# Surrogate-model predictions for possibly hypothetical materials (not first-principles results)

When CuMnTe2 (space group P63/mmc) is calculated with ML-DFT-r2SCAN, the reflectance at 650 nm is 31.6 %.
When hexagonal Mg3InGe5 (space group P63/mcm) is calculated with ML-DFT-r2SCAN, the reflectance at 650 nm is 76.6 %.
We ran ML-DFT-r2SCAN on monoclinic Mn3Rh4 (space group P21/c) and found that its reflectance at 650 nm is 64.9 %.
When monoclinic YZnC6 (space group Cm) is calculated with ML-DFT-r2SCAN, the reflectance at 650 nm is 50.9 %.
We ran ML-DFT-r2SCAN on orthorhombic TaIr2Rh (space group Cmcm) and found that its reflectance at 650 nm is 52.7 %.
We ran ML-DFT-r2SCAN on monoclinic CaHgGe (space group C2/m) and found that its reflectance at 650 nm is 52.8 %.
We ran ML-DFT-r2SCAN on TlNa4Ag3 (space group Pmm2) and found that its reflectance at 650 nm is 72.8 %.
When Ba4Sr4Zn8InGa3 (space group Amm2) is calculated with ML-DFT-r2SCAN, the reflectance at 650 nm is 55.0 %.
We ran ML-DFT-r2SCAN on tetragonal SnBe12 (space group I4/mmm) and found that its reflectance at 650 nm is 60.8 %.
When hexagonal PtGa (space group P63/mmc) is calculated with ML-DFT-r2SCAN, the reflectance at 650 nm is 55.1 %.
When monoclinic Au6ZnAl (space group C2/m) is calculated with ML-DFT-r2SCAN, the reflectance at 650 nm is 79.5 %.
When trigonal TiMn3Ga2Os2 (space group P3m1) is calculated with ML-DFT-r2SCAN, the reflectance at 650 nm is 54.3 %.
When orthorhombic SnCrTe2 (space group Pmmm) is calculated with ML-r²SCAN+rVV10, the reflectance at 650 nm is 47.2 %.
We ran ML-DFT-r2SCAN on tetragonal La2Zn5Al3 (space group P-4m2) and found that its reflectance at 650 nm is 58.9 %.
We ran ML-DFT-r2SCAN on cubic LiMgAl2 (space group F-43m) and found that its reflectance at 650 nm is 68.6 %.
We ran ML-DFT-r2SCAN on rhombohedral Ti2Al2Zn3Tc2Ni2 (space group R-3m) and found that its reflectance at 650 nm is 54.3 %.
When orthorhombic Sr8GaCa2 (space group Immm) is calculated with ML-DFT-r2SCAN, the reflectance at 650 nm is 63.6 %.
When Zn3GaSnPt5 (space group P-43m) is calculated with ML-DFT-r2SCAN, the reflectance at 650 nm is 56.9 %.
When Ti8GaRh2N (space group P4/nmm) is calculated with ML-DFT-r2SCAN, the reflectance at 650 nm is 56.7 %.
When tetragonal Hf6Sc3Ni7Pd (space group I4/mmm) is calculated with ML-DFT-r2SCAN, the reflectance at 650 nm is 47.1 %.
When tetragonal La4Ti3 (space group I4/mmm) is calculated with ML-DFT-r2SCAN, the reflectance at 650 nm is 67.4 %.
We ran ML-DFT-r2SCAN on hexagonal K6Al38TcPt21 (space group P-6) and found that its reflectance at 650 nm is 54.2 %.
When tetragonal KAg4Se3 (space group P4/mmm) is calculated with ML-DFT-r2SCAN, the reflectance at 650 nm is 15.7 %.
We ran ML-DFT-r2SCAN on tetragonal Mg2Pt8Sb (space group P4/mmm) and found that its reflectance at 650 nm is 67.5 %.